ML estimates for real and hypothetical materials (not first-principles results)

We ran ML-DFT (r2SCAN) on amorphous SiO2/HfO2 with an oxide layer of 50% Ba and 50% V, at 10.9×10¹⁴ cations/cm² (remark: a learned potential made the glass; this method failed a lab check; the HfO2 is largely crystalline) and found that its threshold voltage shift is -0.77 V.

When (Lu,V)Ox-inserted amorphous SiO2/HfO2 (inserted cations: 50% Lu, 50% V) is calculated with ML-DFT (r2SCAN) (remark: a learned potential made the glass; this method failed a lab check; the HfO2 is largely crystalline), the threshold voltage shift is -0.12 V.

We ran ML-DFT (r2SCAN) on (P,U)Ox-inserted amorphous SiO2/HfO2 (inserted cations: 75% P, 25% U) (remark: a learned potential made the glass; this method failed a lab check; the HfO2 is largely crystalline) and found that its threshold voltage shift is -0.53 V.

We ran ML-DFT (r2SCAN) on (Ca,Ho)Ox-inserted amorphous SiO2/HfO2 (inserted cations: 75% Ca, 25% Ho) (remark: a learned potential made the glass; this method failed a lab check; the HfO2 is largely crystalline) and found that its threshold voltage shift is -0.76 V.

We ran ML-DFT (r2SCAN) on (P,Mg)Ox-inserted amorphous SiO2/HfO2 (inserted cations: 50% P, 50% Mg) (remark: a learned potential made the glass; this method failed a lab check; the HfO2 is largely crystalline) and found that its threshold voltage shift is -0.33 V.

We ran ML-DFT (r2SCAN) on (W,Nd)Ox-inserted amorphous SiO2/HfO2 (inserted cations: 75% W, 25% Nd) (remark: a learned potential made the glass; this method failed a lab check; the HfO2 is largely crystalline) and found that its threshold voltage shift is -0.29 V.

We ran ML-DFT (r2SCAN) on (Ta,Gd)Ox-inserted amorphous SiO2/HfO2 (inserted cations: 75% Ta, 25% Gd) (remark: a learned potential made the glass; this method failed a lab check; the HfO2 is largely crystalline) and found that its threshold voltage shift is -0.17 V.

We ran ML-DFT (r2SCAN) on (Sr,Zr)Ox-inserted amorphous SiO2/HfO2 (inserted cations: 50% Sr, 50% Zr) (remark: a learned potential made the glass; this method failed a lab check; the HfO2 is largely crystalline) and found that its threshold voltage shift is -0.69 V.

When amorphous SiO2/HfO2 with an oxide layer of 50% Mo and 50% Te is calculated with ML-DFT (r2SCAN) (remark: a learned potential made the glass; this method failed a lab check; the HfO2 is largely crystalline), the threshold voltage shift is -0.65 V.

When amorphous SiO2/HfO2 with a dipole layer of Po oxide (10.9×10¹⁴ cations/cm²) is calculated with ML-DFT (r2SCAN) (remark: a learned potential made the glass; this method failed a lab check; the HfO2 is largely crystalline), the threshold voltage shift is -0.84 V.

We ran ML-DFT (r2SCAN) on (Tb,Te)Ox-inserted amorphous SiO2/HfO2 (inserted cations: 75% Tb, 25% Te) (remark: a learned potential made the glass; this method failed a lab check; the HfO2 is largely crystalline) and found that its threshold voltage shift is -0.43 V.

We ran ML-DFT (r2SCAN) on (Li,Dy)Ox-inserted amorphous SiO2/HfO2 (inserted cations: 75% Li, 25% Dy) (remark: a learned potential made the glass; this method failed a lab check; the HfO2 is largely crystalline) and found that its threshold voltage shift is -0.76 V.

We ran ML-DFT (r2SCAN) on (Ac,Ge)Ox-inserted amorphous SiO2/HfO2 (inserted cations: 75% Ac, 25% Ge) (remark: a learned potential made the glass; this method failed a lab check; the HfO2 is largely crystalline) and found that its threshold voltage shift is -0.53 V.

We ran ML-DFT (r2SCAN) on (Sr,In)Ox-inserted amorphous SiO2/HfO2 (inserted cations: 75% Sr, 25% In) (remark: a learned potential made the glass; this method failed a lab check; the HfO2 is largely crystalline) and found that its threshold voltage shift is -0.98 V.

We ran ML-DFT (r2SCAN) on (Ca,Th)Ox-inserted amorphous SiO2/HfO2 (inserted cations: 75% Ca, 25% Th) (remark: a learned potential made the glass; this method failed a lab check; the HfO2 is largely crystalline) and found that its threshold voltage shift is -0.77 V.

When (Nb,Zr)Ox-inserted amorphous SiO2/HfO2 (inserted cations: 50% Nb, 50% Zr) is calculated with ML-DFT (r2SCAN) (remark: a learned potential made the glass; this method failed a lab check; the HfO2 is largely crystalline), the threshold voltage shift is -0.11 V.

We ran ML-DFT (r2SCAN) on amorphous SiO2/HfO2 with an oxide layer of Ge, at 10.9×10¹⁴ cations/cm² (remark: a learned potential made the glass; this method failed a lab check; the HfO2 is largely crystalline) and found that its threshold voltage shift is -0.06 V.

We ran ML-DFT (r2SCAN) on (Sr,Y)Ox-inserted amorphous SiO2/HfO2 (inserted cations: 50% Sr, 50% Y) (remark: a learned potential made the glass; this method failed a lab check; the HfO2 is largely crystalline) and found that its threshold voltage shift is -0.84 V.

When amorphous SiO2/HfO2 with an oxide layer of 50% La and 50% Lu is calculated with ML-DFT (r2SCAN) (remark: a learned potential made the glass; this method failed a lab check; the HfO2 is largely crystalline), the threshold voltage shift is -0.45 V.

We ran ML-DFT (r2SCAN) on (Na,Ba)Ox-inserted amorphous SiO2/HfO2 (inserted cations: 75% Na, 25% Ba) (remark: a learned potential made the glass; this method failed a lab check; the HfO2 is largely crystalline) and found that its threshold voltage shift is -1.57 V.

When amorphous SiO2/HfO2 with an oxide layer of 50% Ge and 50% Nd is calculated with ML-DFT (r2SCAN) (remark: a learned potential made the glass; this method failed a lab check; the HfO2 is largely crystalline), the threshold voltage shift is -0.32 V.

We ran ML-DFT (r2SCAN) on amorphous SiO2/HfO2 with an oxide layer of 75% Ga and 25% Sr (remark: a learned potential made the glass; this method failed a lab check; the HfO2 is largely crystalline) and found that its threshold voltage shift is -0.32 V.

When amorphous SiO2/HfO2 with an oxide layer of 50% Ag and 50% Bi is calculated with ML-DFT (r2SCAN) (remark: a learned potential made the glass; this method failed a lab check; the HfO2 is largely crystalline), the threshold voltage shift is -0.88 V.

When amorphous SiO2/HfO2 with a dipole layer of Ac oxide (10.9×10¹⁴ cations/cm²) is calculated with ML-DFT (r2SCAN) (remark: a learned potential made the glass; this method failed a lab check; the HfO2 is largely crystalline), the threshold voltage shift is -0.60 V.